Machine-learning estimates, not calculations

We ran estimated HSE06 on Fe on Ga's site next to interstitial Cl in beta-Ga2O3 (C2/m) and found that its binding energy (positive if they attract) (Fe_Ga(-1) + Cl_i(-1) → Fe_Ga–Cl_i(-2)) is 0.23 eV.
We ran ML-predicted r²SCAN on diffusion of interstitial Re in β-Si3N4 (neutral charge state) and found that its migration barrier is 1.02 eV.
We ran surrogate HSE06 on Al on Si's site next to Ni on Si's site in 4H-SiC (P63mc) and found that its binding energy (positive if they attract) (Al_Si(-1) + Ni_Si(0) → Al_Si–Ni_Si(-1)) is 0.04 eV.
We ran ML-HSE06 on the Ca_Mg–C_Mg complex in MgO (No. 225) and found that its binding energy (positive if they attract) (C_Mg(0) + Ca_Mg(0) → C_Mg–Ca_Mg(0)) is 0.51 eV.
When a vacancy of O next to interstitial Li in alpha-quartz SiO2 (P3221) is calculated with ML-estimated HSE06, the binding energy (positive if they attract) (Fermi level at mid-gap) is -0.11 eV.
We ran ML-HSE06 on the Se_O–La_Hf complex in ferroelectric orthorhombic HfO2 and found that its binding energy (positive if they attract) (between neutral defects) is 1.36 eV.
When the Sc_Zr–Ba_Zr complex in baddeleyite (ZrO2) is calculated with ML-predicted HSE06, the binding energy (positive if they attract) (Ba_Zr(-2) + Sc_Zr(-1) → Ba_Zr–Sc_Zr(-3)) is -0.16 eV.
When C on B's site next to interstitial Na in BN (F-43m) is calculated with ML-predicted HSE06, the binding energy (positive if they attract) (C_B(-1) + Na_i(0) + e⁻ → C_B–Na_i(-2)) is 2.13 eV.
When the Zn_Al–Na_Al complex in w-AlN is calculated with ML-predicted HSE06, the binding energy (positive if they attract) (Fermi level at the valence band's top) is 0.3 eV.
We ran ML-predicted HSE06 on C on La's site next to Cl on O's site in hexagonal La2O3 (P-3m1) (remark: shallow levels aren't counted) and found that its transition level above valence band (-3/-4) is 4.2 eV.
We ran ML-r²SCAN on diffusion of interstitial S in fluorite-type CaF2 (2- charge state) and found that its migration barrier is 0.87 eV.
When the Hf_Al–Fe_Al complex in α-Al2O3 is calculated with ML-estimated HSE06, the binding energy (positive if they attract) (Fermi level at the valence band's top) is -0.8 eV.
When K on Ti's site next to interstitial Ti in anatase (TiO2) is calculated with ML-HSE06, the binding energy (positive if they attract) (K_Ti(-3) + Ti_i(+2) → K_Ti–Ti_i(-1)) is 0.97 eV.
We ran ML-estimated r²SCAN on diffusion of interstitial W in rhombohedral YOF (2+ charge state) and found that its migration barrier is 1.88 eV.
We ran surrogate HSE06 on the F_i–Y_Ga complex in wurtzite GaN and found that its binding energy (positive if they attract) (Y_Ga(0) + F_i(0) → Y_Ga–F_i(0)) is 0.71 eV.
When the Li_i–W_Hf complex in HfZrO4 (No. 7) (long-range-ordered alloy) is calculated with ML-HSE06, the binding energy (positive if they attract) (W_Hf(0) + Li_i(+1) → W_Hf–Li_i(+1)) is 0.18 eV.
When the Li_i–Be_i complex in zincblende SiGe (No. 216) (long-range-ordered alloy) is calculated with estimated HSE06, the binding energy (positive if they attract) (Be_i(0) + Li_i(+1) → Be_i–Li_i(+1)) is 0.36 eV.
When diffusion of interstitial As in diamond-cubic C (3+ charge state) is calculated with ML-r²SCAN, the migration barrier is 3.69 eV.
We ran surrogate r²SCAN on diffusion of interstitial Hf in diamond-cubic Si (2+ charge state) and found that its migration barrier is 1.99 eV.
We ran ML-estimated HSE06 on Sc on Be's site next to Ti on Be's site in wurtzite BeO (P63mc) and found that its binding energy (positive if they attract) (Fermi level at the conduction band's bottom) is 0.99 eV.
We ran ML-predicted HSE06 on the N_i–Zn_Ga complex in cubic GaP (remark: shallow levels aren't counted) and found that its transition level above valence band (-1/-2) is 1.62 eV.
When diffusion of interstitial La in zincblende CdTe (3+ charge state) is calculated with estimated r²SCAN, the migration barrier is 1.14 eV.
We ran ML-HSE06 on Ga on Ce's site next to Li on Ce's site in ceria (CeO2) (Fm-3m) and found that its binding energy (positive if they attract) (Ga_Ce(-1) + Li_Ce(0) → Ga_Ce–Li_Ce(-1)) is 0.84 eV.
We ran surrogate HSE06 on the Ta_W–C_W complex in 2H-WSe2 and found that its binding energy (positive if they attract) (C_W(-1) + Ta_W(-1) → C_W–Ta_W(-2)) is -0.21 eV.